Surrogate-model predictions for real and hypothetical materials (not simulated directly)

We ran ML-r²SCAN on lead in ruthenium at 550 K and found that its free energy of segregation to grain boundaries is -1.02 eV.